Surrogate-model predictions

1. cubic InSb(110) covered by cubic HfW2(110): ML-predicted r2SCAN+rVV10 (remark: this method failed a lab check: work of separation) interfacial work of separation 2.8 J/m^2